Estimated by a model fitted to DFT

zincblende indium phosphide, diffusion of interstitial Mo, +1 charge state by ML-DFT-r2SCAN → migration barrier 1.04 eV
C54 titanium disilicide, diffusion of Si-site Pt via Si vacancies by surrogate DFT-r2SCAN → migration barrier 1.37 eV
rocksalt zirconium nitride, diffusion of Zr-site Be via Zr vacancies by ML-DFT-r2SCAN → migration barrier 3.1 eV
Sc2O3 (Ia-3), Hf migration by the interstitial mechanism, bixbyite, charge 0 by surrogate DFT-r2SCAN → migration barrier 1.9 eV
anatase titanium dioxide, diffusion of Ti-site Y via Ti vacancies, -5 charge state by estimated DFT-HSE06 → migration barrier 2.35 eV
bulk 2H-tungsten diselenide, diffusion of interstitial Ti, +2 charge state by ML-predicted DFT-r2SCAN → migration barrier 1.49 eV
zircon-type ZrSiO₄, diffusion of interstitial In, +3 charge state by surrogate DFT-r2SCAN → migration barrier 0.39 eV
polar orthorhombic hafnium oxide, diffusion of interstitial Mn, +2 charge state by ML-predicted DFT-r2SCAN → migration barrier 2.79 eV
YF3 (Pnma), Co migration by the interstitial mechanism, orthorhombic, charge +1 by ML-predicted DFT-HSE06 → migration barrier 1.37 eV
fluorite-type calcium fluoride, diffusion of interstitial Sb, -1 charge state by ML-predicted DFT-HSE06 → migration barrier 0.7 eV
β-silicon nitride, diffusion of interstitial Sb, +3 charge state by ML-DFT-HSE06 → migration barrier 0.37 eV
zincblende cadmium telluride, diffusion of Cd-site Hf via Cd vacancies, neutral by ML-DFT-HSE06 → migration barrier 1.36 eV